{"formula": "TaFeAl6", "sg": "P4/mmm", "xc": "ML-r2SCAN", "single-crystal elastic constant C11 [GPa]": 224}
{"formula": "Ba6Sb2Se3S", "sg": "C2/m", "xc": "ML-r²SCAN+rVV10", "single-crystal elastic constant C11 [GPa]": 64}
{"formula": "BaAg2", "sg": "C2/c", "xc": "ML-r2SCAN", "single-crystal elastic constant C11 [GPa]": 55}
{"formula": "PdAu7Si2", "sg": "I4/mmm", "xc": "ML-r2SCAN", "single-crystal elastic constant C11 [GPa]": 174}
{"formula": "YMn11Nb2Ni", "sg": "C2/m", "xc": "ML-r2SCAN", "single-crystal elastic constant C11 [GPa]": 185}
{"formula": "Bi2Se2O5(SeO3)2", "sg": "P2_1/c", "xc": "ML-r2SCAN", "single-crystal elastic constant C11 [GPa]": 71}
{"formula": "Mg4Pt2FeSn", "sg": "P-6m2", "xc": "ML-r2SCAN", "single-crystal elastic constant C11 [GPa]": 171}
{"formula": "SrCaMg4As4", "sg": "Cmce", "xc": "ML-r2SCAN", "single-crystal elastic constant C11 [GPa]": 105}
{"formula": "CaY2PtO6", "sg": "P2_1/c", "xc": "ML-r2SCAN", "single-crystal elastic constant C11 [GPa]": 233}
{"formula": "ThTiZnN", "sg": "P-6m2", "xc": "ML-r2SCAN", "single-crystal elastic constant C11 [GPa]": 221}
{"formula": "La2Zr6Ir15Pd4Pt5", "sg": "P-1", "xc": "ML-r2SCAN", "single-crystal elastic constant C11 [GPa]": 381}
{"formula": "Ba2Mg4Zn5Au7", "sg": "P-3m1", "xc": "ML-r2SCAN", "single-crystal elastic constant C11 [GPa]": 105}
{"formula": "La2AlZnSi2", "sg": "P-6m2", "xc": "ML-r2SCAN", "single-crystal elastic constant C11 [GPa]": 171}
{"formula": "ZrZn11Ni2Pd5", "sg": "P-1", "xc": "ML-r2SCAN", "single-crystal elastic constant C11 [GPa]": 203}
{"formula": "Rh3In", "sg": "I4/mmm", "xc": "ML-r2SCAN", "single-crystal elastic constant C11 [GPa]": 295}
{"formula": "Sc12NbIn7Ag4", "sg": "P4/mmm", "xc": "ML-r2SCAN", "single-crystal elastic constant C11 [GPa]": 118}
{"formula": "CuCeF6", "sg": "Fm-3m", "xc": "ML-r2SCAN", "single-crystal elastic constant C11 [GPa]": 186}
{"formula": "KAsC8O8", "sg": "P4/mcc", "xc": "ML-r2SCAN", "single-crystal elastic constant C11 [GPa]": 26}
{"formula": "MnPt4", "sg": "I4/m", "xc": "ML-r2SCAN", "single-crystal elastic constant C11 [GPa]": 307}
{"formula": "La6Nb42Zn12NiSn7", "sg": "P-3m1", "xc": "ML-r2SCAN", "single-crystal elastic constant C11 [GPa]": 202}
{"formula": "ZrPd3Al2", "sg": "P4/mmm", "xc": "ML-r2SCAN", "single-crystal elastic constant C11 [GPa]": 208}
{"formula": "Sr6Lu2Ga4O15", "sg": "C2", "xc": "ML-r2SCAN", "single-crystal elastic constant C11 [GPa]": 172}
{"formula": "Hf2FeMoW4", "sg": "P-6m2", "xc": "ML-r2SCAN", "single-crystal elastic constant C11 [GPa]": 349}
{"formula": "ZnBe12", "sg": "I4/mmm", "xc": "ML-r2SCAN", "single-crystal elastic constant C11 [GPa]": 294}
{"formula": "SrZrZnSi2", "sg": "I-4m2", "xc": "ML-r2SCAN", "single-crystal elastic constant C11 [GPa]": 131}
{"formula": "Zr4SnC2S", "sg": "P-6m2", "xc": "ML-r2SCAN", "single-crystal elastic constant C11 [GPa]": 276}
{"formula": "TiB", "sg": "Cmcm", "xc": "ML-r2SCAN", "single-crystal elastic constant C11 [GPa]": 481}
{"formula": "ZrPtS2", "sg": "Pmmm", "xc": "ML-r2SCAN", "single-crystal elastic constant C11 [GPa]": 141}
{"formula": "Na2LiInW3O12", "sg": "P2_1", "xc": "ML-r2SCAN", "single-crystal elastic constant C11 [GPa]": 153}
{"formula": "La3WIr2OsZn2", "sg": "Amm2", "xc": "ML-r2SCAN", "single-crystal elastic constant C11 [GPa]": 154}
{"formula": "lanthanum fluoride selenide", "sg": "P6_3/mmc", "xc": "ML-r2SCAN", "single-crystal elastic constant C11 [GPa]": 143}
{"formula": "Ag3Sn4Te4P3Se12", "sg": "P-4m2", "xc": "ML-r²SCAN+rVV10", "single-crystal elastic constant C11 [GPa]": 46}